Machine-learning estimates, not calculations

## alpha-Al2O3, nearest-neighbour configuration of Y substituting for Al and Fe on the Al sublattice
estimated HSE06 results
energy released by the reaction Fe_Al(+2) + Y_Al(0) → Fe_Al–Y_Al(+2): 0.27 eV

## diamond-cubic Ge, one In atom in place of a host Ge atom paired with substitutional Mg on the Ge site at nearest-neighbour distance
surrogate HSE06 results
reaction energy gain for In_Ge(-1) + Mg_Ge(-2) + h⁺ → In_Ge–Mg_Ge(-2): -0.25 eV

## Hf0.5Zr0.5O2 in hafnia's polar orthorhombic form, with Hf and Zr in alternate (001) planes, Lu on Hf's site next to a vacancy of O
ML-predicted HSE06 results
equilibrium binding energy at the conduction band's bottom: -0.21 eV

## zincite (ZnO), Te occupying one O site directly beside substitutional Re on the Zn site
ML-predicted HSE06 results
remark: shallow levels aren't counted
ε(+3/+2) above the valence band maximum: 1.09 eV